{"compound": "C10H12CdO8", "space_group": "No. 15", "method": "ML-DD-r2SCANH with spin-orbit coupling", "estimated E_gap [eV]": 6.53}
{"compound": "amorphous germanium-silicon-sulfur (17 at.% Ge, 44 at.% Si and 39 at.% S)", "method": "ML-r2SCAN+rVV10", "remark": "a learned potential made the glass", "modulus of elasticity [GPa]": 49.5}
{"compound": "tetragonal Ba3SiO5(110)/hexagonal ZnO(0001)B stack, lattice match 3", "method": "ML-r2SCAN+rVV10", "remark": "this method failed a lab check", "ideal work of separation (W_sep) [J m⁻²]": 1.84}
{"compound": "Al2O3 covered by Co3Ir, interfacial oxygen 4.5 nm⁻²", "method": "ML-r²SCAN", "remark": "a learned potential made the glass", "unrelaxed interfacial separation energy per unit area [J m⁻²]": 1.99}
{"compound": "Sb2InSe4I(131) surface", "space_group": "No. 63", "method": "ML-r2SCAN+rVV10", "VBM depth below vacuum [eV]": 5.68}
{"compound": "AlAu5Zn2(041) surface", "space_group": "No. 55", "method": "ML-RPBE", "*CO adsorption energy ΔE from RPBE [eV]": -0.25}
{"compound": "amorphous germanium-tellurium-selenium (6 at.% Ge, 57 at.% Te and 37 at.% Se)", "method": "ML-r2SCAN with HSE06's shift", "remark": "a learned potential made the glass; this method failed a lab check", "estimated E_Tauc [eV]": 0.70}
{"compound": "cuprite Cu2O(111) grown on tetragonal BaTiO3(110)", "method": "ML-r2SCAN+rVV10 with HSE06 band edges", "valence band offset of Cu2O with respect to BaTiO3 [eV]": 2.26}
{"compound": "ML α-In2Se3 (octahedral In down) in contact with NiSi2(110)", "method": "ML-r2SCAN+rVV10", "unrelaxed separation energy per unit area [J m⁻²]": 0.71}
{"compound": "Ba3Ru2Zn7", "space_group": "No. 139", "method": "ML-r²SCAN", "shear modulus of elasticity [GPa]": 18.2}
{"compound": "two-layer PdAsS slab", "method": "ML-r2SCAN+rVV10", "remark": "this method failed a lab check", "work of adhesion (Wad) [J m⁻²]": 0.458}
{"compound": "AlAs1−xSbx (x = 0.375)/AlxGa1−xAs (x = 0.3125) heterostructure, (110) orientation, at the in-plane lattice constant of In0.25Ga0.75As", "method": "ML-HSE06+SOC", "remark": "this method failed a lab check", "conduction band offset of Al0.3125Ga0.6875As with respect to AlAs0.625Sb0.375 [eV]": -0.08}
{"compound": "SrCa(O2)2", "space_group": "No. 5", "system": "temperature: 300 K", "method": "ML-r²SCAN", "κL (isotopically pure) [W/m·K]": 5.9}
{"compound": "Pd on Ge(111)", "method": "ML-r2SCAN with HSE06 band edges", "remark": "this method failed a lab check", "Schottky barrier Φn [eV]": 0.65}
{"compound": "HgBeS2", "space_group": "Pna21", "system": "(010) surface, from the bulk band edges", "method": "ML-r²SCAN", "VBM depth below vacuum [eV]": 6.21}
{"compound": "Ta2Hf4W5", "space_group": "P-1", "method": "ML-r²SCAN", "ΔHf [eV atom⁻¹]": 0.01}